Estimates for ideal, clean interfaces

| formula | theory | remark | ideal work of separation [J m-2] |
|---|---|---|---|
| P63/mmc Hf(0001) on P63/mmc La(0001) | ML-predicted r²SCAN+rVV10 | - | 2.5 |
| film of cubic LaSb(100) on trigonal PtS<sub>2</sub>(0001) | ML-predicted r²SCAN+rVV10 | this method failed a lab check: work of separation | 0.65 |